Estimates from a network trained on simulations (not first-principles results).

| formula | space group | case | functional | remark | result |
|---|---|---|---|---|---|
| Zr$_{3}$SnNb$_{4}$O$_{12}$N$_{4}$ | No. 8 | - | ML-HSE06 | without LO-TO splitting | ω$_{max}$(Γ) 892 cm⁻¹ |
| CaZrSi2O7 | C2 | La on Ca's site | ML-HSE06 | further charges may be stable | (+/0) donor level above the valence band 5.37 eV |
| In(101)/CaSnO$_{3}$(001) | - | - | ML-r2SCAN+rVV10 | this method failed a lab check | work of interfacial separation per unit area 1.00 J m-2 |
| Mo3Co on amorphous HfO2 | - | - | ML-r2SCAN | a learned potential made the glass; this method failed a lab check | metal gate effective work function 3.92 eV |
| CaPtAu2Ga4 | R-3m | (10-17) surface | ML-r2SCAN | - | electron work function 3.97 eV |
| Sc7Si2AsSe4 | P-43m | (110) surface | ML-r2SCAN | - | surface energy 0.87 J m-2 |
| Zr$_{2}$NbGe | No. 123 | - | ML-r2SCAN | - | enthalpy of formation -0.42 eV per atom |
| a-SiAsTeS (atomic ratio Si:As:Te:S = 12:14:66:8) | - | - | ML-r2SCAN+D3 | a learned potential made the glass | estimated E$_{g}$ excluding tail states 1.11 eV |